Machine-learning estimates for materials that may not exist (not first-principles results).

When AgCuO6P2 in C2/c is calculated with ML-DFT (r2SCAN) (remark: without LO-TO splitting), the ω_max(Γ) is 1224 cm-1.
We ran ML-hybrid DFT (HSE06) on CaCu2GeSi in P4/nmm and found that its predicted band-gap energy is 0.00 eV.
We ran ML-r2SCAN+rVV10 on SiO2-La2O3-HfO2 glass (molar ratio 75:8.7:16.3) (remark: a learned potential made the glass) and found that its Young's modulus is 72 GPa.
When a Cl atom occupying a S lattice site (ClS) in LaNaNi2O2S2 in P4mm is calculated with ML-r2SCAN with HSE06 band edges (remark: further charges may be stable), the E(+/0) - E_VBM is 1.58 eV.
We ran ML-DFT (r2SCAN) on GaHf2N3 in P-3m1 and found that its electrical resistivity at 300 K is 57 μΩ-cm.
When the P vacancy (VP) in CdInPS in R3m (in the growth limit that most favours this defect) is calculated with ML-r2SCAN+rVV10 with HSE06 band edges (remark: further charges may be stable), the defect formation energy at mid-gap is 2.00 eV.
When amorphous Si20Sb20S60 is calculated with ML-r2SCAN+D3 (remark: a learned potential made the glass), the formation energy E_f is -0.45 eV atom⁻¹.
We ran ML-r2SCAN+rVV10 on a Ti(0001)/rock salt-type SrO(001) stack (remark: this method failed a lab check) and found that its work of separation (WoS) is 1.41 J m-2.
We ran ML-DFT (r2SCAN) on YAg on ZnS(110) and found that its γ_int is -2.07 J m-2.
We ran ML-r2SCAN+rVV10 on ClH2Tb in R-3m and found that its formation enthalpy is -1.47 eV atom⁻¹.
When amorphous Ge16Se71S13 is calculated with ML-DFT (r2SCAN) (remark: a learned potential made the glass), the low-frequency dielectric constant is 7.29.
When the (001) surface of GaTaO4 in Pnna (from the bulk band edges) is calculated with ML-DFT (r2SCAN), the valence band maximum below the vacuum level is 7.98 eV.
When Ba4S7W3 in Fm-3m is calculated with ML-r2SCAN+rVV10, the predicted band-gap energy is 1.09 eV.
We ran ML-r2SCAN and r2SCAN+rVV10 on CsS7Te2Y in R-3m and found that its high-frequency dielectric constant is 6.92.
We ran ML-r2SCAN+rVV10 on the neutral Nd vacancy (VNd) in AgNd2Te4 in P-1 (Nd-rich regime) and found that its E_f is 6.17 eV.
We ran ML-r2SCANh on Al2As4SiZn in I-42m and found that its static relative permittivity is 10.8.
When N5ScTh3 in P3m1 is calculated with ML-HSEsol, the predicted band-gap energy is 2.13 eV.
We ran ML-PBE0 on a Ti atom occupying a Hf lattice site (TiHf) in HfO2 in P21/c (remark: further charges may be stable) and found that its E(+/0) - E_VBM is 0.62 eV.
When GaAs0.3125Sb0.6875/In0.25Ga0.75As0.3125P0.6875 on InP(001) is calculated with ML-HSE06 + spin-orbit coupling (remark: this method failed a lab check), the conduction band step from the first layer to the second layer is -0.16 eV.
When Al3Cr4GaHg4 in Pmmm is calculated with ML-DFT (r2SCAN), the formation enthalpy is 0.03 eV atom⁻¹.
We ran ML-r2SCAN+rVV10 with HSE06 band edges on a Ni(111)/rock salt-type KBr(001) stack and found that its n-type Schottky barrier height is 2.15 eV.
When Mg3Nb6O11(01-12)/BeTe(110) is calculated with ML-r2SCAN+rVV10 (remark: this method failed a lab check), the work of interfacial separation is 1.14 J m-2.
We ran ML-DFT (r2SCAN) on the Au_Sc–Sc_Au double antisite in Au5Sc4Zn in P4/mmm (charge: 0) and found that its close anti-site pair energy is 1.31 eV.
We ran ML-r2SCAN+rVV10 on Ga53Se20Te18P9 glass (remark: a learned potential made the glass) and found that its ΔE_f is -0.33 eV atom⁻¹.
When ZnO-In2O3-Al2O3 glass (molar ratio 87:8.5:4.5) is calculated with ML-r2SCAN+rVV10 (remark: a learned potential made the glass), the ΔE_f is -1.73 eV atom⁻¹.
When Cd0.6875Zn0.3125Te/Hg0.25Zn0.25Cd0.5Te, coherently strained to (110)-oriented CdTe is calculated with ML-HSE06 + spin-orbit coupling (remark: this method failed a lab check), the valence band step from the second layer to the first layer is -0.13 eV.
When Pd(110)/AgGaS2(101) is calculated with ML-r2SCAN+rVV10 (remark: this method failed a lab check), the work of interfacial separation is 2.04 J m-2.
We ran ML-DFT (r2SCAN) on a (010)-oriented CGaRu2Sc surface in Cmcm and found that its specific surface energy is 1.84 J m-2.
When TiO2-ZrO2-SiO2 glass (molar ratio 68:24:8) is calculated with ML-r2SCAN+rVV10 (remark: a learned potential made the glass), the Young's modulus is 122 GPa.
We ran ML-DFT (r2SCAN) on FLaO3Se in P21/c and found that its electron effective mass m* is 3.5 m0.
We ran ML-HSE06 on a learned potential's paths on Sb migration by the vacancy mechanism in NaSbSe2 in P21/c (charge: 2, path: the easiest) and found that its migration energy barrier is 0.72 eV.
When Cs5F4K5O8Ta2 in Amm2 is calculated with ML-r2SCAN+rVV10, the electron effective mass m* is 0.56 m0.